{"formula": "titanium(10-10)/MoSSe monolayer (S side down) junction", "xc": "ML-r²SCAN+rVV10 with HSE06 band edges", "remark": "this method failed a lab check", "electron barrier [eV]": 1.07}
{"formula": "tin(100)/bismuth oxyiodide monolayer junction", "xc": "ML-r²SCAN+rVV10 with HSE06 band edges", "remark": "this method failed a lab check", "electron barrier [eV]": -0.34}
{"formula": "iridium ditelluride/palladium diselenide monolayer junction", "xc": "ML-r²SCAN+rVV10 with HSE06 band edges", "remark": "this method failed a lab check", "electron barrier [eV]": 1.21}
{"formula": "scandium(0001)/platinum ditelluride monolayer junction", "xc": "ML-r²SCAN+rVV10 with HSE06 band edges", "remark": "this method failed a lab check", "electron barrier [eV]": 1.00}
{"formula": "monolayer TiS3 on graphite", "xc": "ML-r²SCAN+rVV10 with HSE06 band edges", "remark": "this method failed a lab check", "electron barrier [eV]": 0.30}
{"formula": "zinc(0001)/molybdenum ditelluride monolayer junction", "xc": "ML-r²SCAN+rVV10 with HSE06 band edges", "remark": "this method failed a lab check", "electron barrier [eV]": 0.49}
{"formula": "monolayer BiOCl on ZrTe2", "xc": "ML-r²SCAN+rVV10 with HSE06 band edges", "remark": "this method failed a lab check", "electron barrier [eV]": 0.32}
{"formula": "zirconium silicon sulfide/titanium trisulfide monolayer junction", "xc": "ML-r²SCAN+rVV10 with HSE06 band edges", "remark": "this method failed a lab check", "electron barrier [eV]": 0.33}